Source of all values: a machine-learned model estimating the named method's output, not calculations or measurements. Some random noise has been added.

Question: For a Ni atom occupying an Al lattice site neighboring a Sr atom occupying a La lattice site (Ni_Al–Sr_La) in rhombohedral lanthanum aluminate, what is the pair binding energy (neutral pair from neutral constituents, isolated defects minus complex) in ML-HSE06 hybrid DFT? Answer: 0.45 eV.
Evaluating the binding energy (positive if they attract) (between neutral defects) for the Cu_i-Te_O complex in cassiterite (tin(IV) oxide) with ML-HSE06 hybrid DFT gives -0.3 eV.
For a system consisting of the (Hf$_{i}$ + Va$_{Te}$) complex in zinc-blende ZnTe, the ML-HSE06 hybrid DFT E$_b$ for neutral defects (positive = bound) is 2.0 eV.
Note that the ML-HSE06 hybrid DFT binding energy (positive if they attract) (between neutral defects) for the Hf–S complex (Hf_La–S_O) in rhombohedral LaAlO3 is 1.25 eV.
The short answer is that the ML-HSE06 hybrid DFT binding energy (positive if they attract) (between neutral defects) for Bi on As's site next to Se on As's site in zinc-blende AlAs (F-43m) is 0.6 eV.
The ML-HSE06 hybrid DFT data give the association energy (energy released on pairing) for neutral pair from neutral constituents for a gallium substitutional on zinc neighboring a strontium substitutional on zinc (Ga_Zn–Sr_Zn) in ZnSe (zinc selenide) as 1.0 eV.
ML-HSE06 hybrid DFT puts the binding energy (positive if they attract) (between neutral defects) for a substitutional oxygen impurity at the sulfur site next to a substitutional bromine impurity at the sulfur site in cubic ZnS at 0.7 eV.
Applied to the (V_Zr–La_Si) defect complex in zircon (ZrSiO₄), ML-HSE06 hybrid DFT gives the Eb for neutral defects (energy released on pairing) as 3.68 eV.
The ML-HSE06 hybrid DFT value of the binding energy (positive if they attract) (between neutral defects) for the arsenic–phosphorus complex (AsO–PO) in baddeleyite (ZrO2) is 0.42 eV.
We report the ML-HSE06 hybrid DFT defect-defect binding energy for an added vanadium atom on top of the layer paired with a vacant Se site at nearest-neighbour distance in monolayer WSe$_{2}$ (remark: all defects neutral) as 2.77 eV.
ML-HSE06 hybrid DFT | the Ti-Ti pair (Ti(Al)–Ti(Al)) in 2H-AlN | E_bind (positive means attraction) for neutral pair from neutral constituents | 1.0 eV
The ML-HSE06 hybrid DFT number for the E_bind (neutral defects, energy cost of separating the pair) of an interstitial hafnium atom next to an interstitial zinc atom in β-silicon nitride is about 1.9 eV.
Modelling lithium on the boron site complexed with silicon on the nitrogen site in h-BN with ML-HSE06 hybrid DFT, one finds that the binding energy of the complex for neutral pair from neutral constituents (positive means attraction) is 5.57 eV.
